Learned estimates of DFT results for real and hypothetical materials:

We ran ML-r2SCAN on the (101) surface of Hf2Ti3Ni5O15 (Cc) and found that its surface energy is 1.32 J/m^2.